Values estimated by a neural network.

ML-r²SCAN predicts that a-Te20.3Sr12.3Al5.8O61.6 (remark: a learned potential made the glass) has a formation energy of -2.17 eV/atom. ML-r²SCAN gives a-Y16.2Ta14.1Si3.4O66.3 (remark: a learned potential made the glass) a formation energy of -3.31 eV/atom.